At the ML-r2SCAN with HSE06's shift level, glassy Te₀.₆₁Ge₀.₂₄Se₀.₁₅ (remark: a learned potential made the glass; this method failed a lab check) shows an estimated optical band gap Eg from the Tauc plot of 0.7 eV. According to ML-r2SCAN+rVV10, CaCl₂(100) deposited on Ga₄GeO₈(201̄) (remark: this method failed a lab check) has an ideal work of separation of 0.6 J/m^2. At the ML-r2SCAN+rVV10 level, Au₃Pt (Cmcm, orthorhombic) shows an unscreened plasma frequency of 6.6 eV. At the ML-HSE06 level, interstitial O in BaSiGe2O7 (Cmcm) (remark: further charges may be stable) shows a (+1/0) donor level above the valence band of 1.4 eV. At the ML-r2SCAN level, Ba₄ScTaO₈ (Cmmm, orthorhombic) shows a static εr of 26. According to ML-r2SCAN, the PbAlReO₃N (001) surface (P4̄m2, tetragonal) has an ionization potential of 3.3 eV. According to ML-r2SCAN, RbRe3O6F10 (P-1) has an estimated E_gap of 3.8 eV. At the ML-r2SCAN level, the Ni_Si + Si_Ni antisite pair in YNi₂Si₂ (I4/mmm, tetragonal) (charge: 0) shows a swap energy ΔE_swap for two nearby atoms of 1.9 eV. At the ML-r2SCAN+rVV10 with HSE06 band edges level, the AlAs(111)B/Pb₂ZrTiO₆(110) [perovskite (100)] heterointerface shows a band offset VBM(AlAs) − VBM(Pb₂ZrTiO₆) of 1.6 eV. At the ML-r2SCAN level, CaCu₄Pt₄ (R3̄m, rhombohedral) shows a bulk modulus B of 163 GPa. At the ML-r2SCAN level, neutral V_O in Ba₆NaCr₃In₂O₁₂ (Pmmm, orthorhombic) (O-rich) shows a formation enthalpy of 4.2 eV. At the ML-r2SCAN+rVV10 level, a two-layer InSiTe₃ slab (remark: this method failed a lab check) shows a W_sep of 0.26 J/m^2. According to ML-RPBE, the (310) surface of MgFe4 (I4/m) has a RPBE ΔE_ads(*N) of -1.1 eV. At the ML-r2SCAN level, Ba₄Hf₃O₁₀ (I4/mmm, tetragonal) shows a static εr of 31. At the ML-r2SCAN+rVV10 with HSE06 band edges level, R-3m BaGeF6(10-10) on P213 OsSi(100) shows a band offset VBM(BaGeF₆) − VBM(OsSi) of -6.3 eV. According to ML-r2SCAN with HSE06's shift, glassy Si₀.₅₆Zr₀.₂₉Al₀.₁₅Ox (remark: a learned potential made the glass; this method failed a lab check) has an estimated optical band gap Eg from the Tauc plot of 5.8 eV.